crystalline Zr₃ScC₄ in contact with a-SiO₂ was studied in ML-r2SCAN (remark: a learned potential made the glass), where its rigid work of separation equals 2.71 J/m^2.
perovskite ScRhO₃ was studied in ML-r2SCAN, where its compression modulus equals 222 GPa.
Within ML-r2SCAN, a dilute Al impurity in hexagonal titanium (space group P6₃/mmc, No. 194) is found to have a heat of solution ΔH_sol from the pure element of -1.01 eV.
Within ML-RPBE, the trigonal In₃Te₇Pb₄Au₂(101̄0) surface (space group P3m1, No. 156) is found to have a RPBE adsorption energy of H of 0.11 eV.
BaMgMo3O8 (space group P63mc) was studied in ML-r2SCAN+U, where its modulus of rigidity equals 45.5 GPa.
Within ML-r2SCAN, the tetragonal La₄Ge₂Bi(1 0 0) surface (space group I4̄2d, No. 122) is found to have a workfunction of 2.85 eV.
Zr5Ga2Ge (space group I4/mcm) was studied in ML-r2SCAN, where its compression modulus equals 117 GPa.
The (001) surface of Ag6Pb3CrFe2S12 (space group I-4) was studied in ML-r2SCAN, where its surface energy σ equals 0.32 J/m^2.
the tetragonal PbTiO₃(100)/hexagonal PbI₂(0001) [4H polytype] interface was studied in ML-r2SCAN+rVV10 with HSE06 band edges, where its valence band offset of PbTiO₃ with respect to PbI₂ equals 0.74 eV.
tetragonal Zn₂InPN₄ (space group I4̄, No. 82) was studied in ML-r2SCAN+rVV10, where its modulus of rigidity equals 90 GPa.
Within ML-r2SCAN+rVV10, In₇₀C₃₀ glass (density 2.607 g/cm³) (remark: a learned potential made the glass) is found to have a Young's modulus of 93 GPa.
AlIr in contact with a-Al₂O₃, with 2 O/nm² at the interface was studied in ML-r2SCAN (remark: a learned potential made the glass), where its rigid work of separation equals 2.94 J/m^2.
Within ML-r2SCAN+rVV10, the Ta₂C(011̄2)/Ga(010) interface (remark: this method failed a lab check) is found to have a work of separation of 3.12 J/m^2.
triclinic LiAg₂TeO₂F₅ (space group P1̄, No. 2) was studied in ML-r2SCAN+rVV10, where its modulus of rigidity equals 12.3 GPa.
Within ML-r2SCAN, the hexagonal LaSc₃Si₁₂Mo₂(101̄0) surface (space group P6/mmm, No. 191) is found to have a surface energy σ of 1.30 J/m^2.
Mg vacancy hopping in orthorhombic MgSnO₂ (space group Pmc2₁, No. 26) (ion charge: 2, path: the easiest) was studied in ML-r2SCAN on a learned potential's paths, where its activation energy for migration equals 1.24 eV.